Estimated by a model fitted to DFT

Within ML-estimated HSE06, the S_As-Na_i complex in zinc-blende GaAs in F-43m is found to have a binding energy (positive if they attract) (between neutral defects) of 0.04 eV.
Al on Y's site next to Sc on Y's site in cubic Y2O3 in Ia-3 was studied in surrogate HSE06, where its binding energy evaluated at the conduction band's bottom equals 0.14 eV.